## Ba2(PO3)(OH)3 [R3m]
ML-r²SCAN results
electronic polarizability αe: 14.4 Å³ per formula unit

## orthorhombic MgMnTeO4 [Pnma]
ML-r2SCAN+U and HSE06 results
electronic polarizability αe: 10.1 Å³ per formula unit

## tetragonal BaAg2O2 [I4_1/amd]
ML-HSE06 results
electronic polarizability αe: 12.7 Å³ per formula unit

## triclinic Al3Ga2Co5O15 [P1]
ML-r2SCAN+U results
electronic polarizability αe: 31.3 Å³ per formula unit

## orthorhombic AcCuO3 [Pbcm]
ML-r²SCAN results
electronic polarizability αe: 10.6 Å³ per formula unit

## NaY2RhO6 [P21/c]
ML-HSE06 results
electronic polarizability αe: 17.0 Å³ per formula unit

## rhombohedral RbHoTe2 [R-3m]
ML-HSE06 results
electronic polarizability αe: 20.8 Å³ per formula unit

## triclinic CrV(AsO4)2F2 [P-1]
ML-HSE06 results
electronic polarizability αe: 21.3 Å³ per formula unit